Estimates from a network trained on simulations for known or invented materials (not simulated directly)

1. Ba3Zn10In [Immm], neutral Ba vacancy, Ba-rich: ML-DFT (PBEsol) formation enthalpy 2.49 eV
2. SrLaCuSi3 [Cmmm], neutral Si-site vacancy (V_Si), Si-rich limit: ML-DFT (r2SCAN) formation enthalpy 1.84 eV
3. AlGeS [P-3m1], neutral S-site vacancy (V_S), S-rich limit: ML-r2SCAN+rVV10 formation enthalpy 4.32 eV
4. La2NdCuGa2O9 [P2/c], neutral O-site vacancy (V_O), O-rich limit: ML-DFT (r2SCAN) formation enthalpy 1.42 eV
5. Mo3(P2O7)2 [P-1], neutral Mo-site vacancy (V_Mo), Mo-rich limit: ML-r2SCAN+U formation enthalpy 1.12 eV
6. Nd3GaO6 [Cmc21], neutral Ga vacancy, Ga-rich: ML-DFT (r2SCAN) formation enthalpy 8.13 eV
7. Sm4Cu6MnS10 [P-1], neutral Cu-site vacancy (V_Cu), Cu-rich limit: ML-DFT (r2SCAN) formation enthalpy 0.29 eV
8. cadmium pyrovanadate [P-1], neutral Cd-site vacancy (v_Cd), Cd-rich limit: ML-DFT (r2SCAN) formation enthalpy 6.01 eV
9. ordered ZrGe1.5Si0.5 [C222_1], neutral Zr-site vacancy (V_Zr), Zr-rich limit: ML-DFT (r2SCAN) formation enthalpy 4.23 eV
10. Mo3V [P6_322], neutral Mo-site vacancy (v_Mo), Mo-rich limit: ML-DFT (r2SCAN) formation enthalpy 3.31 eV
11. distrontium silicide [Pnma], neutral Si-site vacancy (V_Si), Si-rich limit: ML-DFT (r2SCAN) formation enthalpy 2.33 eV
12. Sc3AlTh2 [P6_3/mmc], neutral Th-site vacancy (V_Th), Th-rich limit: ML-DFT (r2SCAN) formation enthalpy 2.02 eV
13. Sr8NiMn2N8 [C2/m], neutral N-site vacancy (V_N), N-rich limit: ML-DFT (r2SCAN) formation enthalpy 1.79 eV
14. Pd2Ge [P4/nmm], neutral Ge-site vacancy (V_Ge), Ge-rich limit: ML-DFT (r2SCAN) formation enthalpy 1.99 eV
15. Ca2MnIr3Ge4 [P-4m2], neutral Ir-site vacancy (V_Ir), Ir-rich limit: ML-DFT (r2SCAN) formation enthalpy 1.18 eV
16. Be2CdSi5As2Te2 [P-4m2], neutral Si-site vacancy (V_Si), Si-rich limit: ML-r2SCAN+rVV10 formation enthalpy 1.75 eV
17. ZrTe2O8 [P2/c], neutral O-site vacancy (V_O), O-rich limit: ML-DFT (r2SCAN) formation enthalpy 1.82 eV
18. MnMo6Ga6 [R-3m], neutral Mo-site vacancy (V_Mo), Mo-rich limit: ML-DFT (r2SCAN) formation enthalpy 1.00 eV
19. Sr3InN [Pm-3m], neutral N vacancy, N-rich: ML-DFT (r2SCAN) formation enthalpy 1.31 eV
20. TaPt3 [Pm-3m], neutral Pt-site vacancy (V_Pt), Pt-rich limit: ML-DFT (r2SCAN) formation enthalpy 0.74 eV
21. Th3NiTe10Pt4 [Pm-3m], neutral Ni-site vacancy (V_Ni), Ni-rich limit: ML-r2SCAN+rVV10 formation enthalpy 0.15 eV
22. C7H17NO7S [P2], neutral N vacancy, N-rich: ML-DFT (r2SCAN) formation enthalpy 2.63 eV
23. LuHfN2 [R-3m], neutral N vacancy, N-rich: ML-DFT (r2SCAN) formation enthalpy 4.50 eV
24. Zr5Pm3 [P4/mmm], neutral Pm-site vacancy (V_Pm), Pm-rich limit: ML-DFT (r2SCAN) formation enthalpy 2.06 eV
25. BaPtZnGe2 [I-4m2], neutral Ge-site vacancy (V_Ge), Ge-rich limit: ML-DFT (r2SCAN) formation enthalpy 1.23 eV
26. TlSr2NbSe6 [P2_1/c], neutral Se-site vacancy (V_Se), Se-rich limit: ML-DFT (r2SCAN) formation enthalpy 0.72 eV
27. Hg2CdZnS4 [I-42m], neutral Zn-site vacancy (V_Zn), Zn-rich limit: ML-DFT (r2SCAN) formation enthalpy 3.80 eV
28. Cu3Pt3S8 [R-3m], neutral Cu-site vacancy (V_Cu), Cu-rich limit: ML-DFT (r2SCAN) formation enthalpy 1.29 eV
29. C6H7ClN2O2 [P-1], neutral O-site vacancy (V_O), O-rich limit: ML-DFT (r2SCAN) formation enthalpy 1.90 eV
30. BGaSb2 [I-42d], neutral Sb-site vacancy (V_Sb), Sb-rich limit: ML-r2SCAN+rVV10 formation enthalpy 3.09 eV
31. SbS [Fm-3m], neutral S-site vacancy (V_S), S-rich limit: ML-DFT (r2SCAN) formation enthalpy 0.31 eV
32. pentacalcium fluoride triphosphate [P6_3/m], neutral F-site vacancy (V_F), F-rich limit: ML-DFT (r2SCAN) formation enthalpy 6.67 eV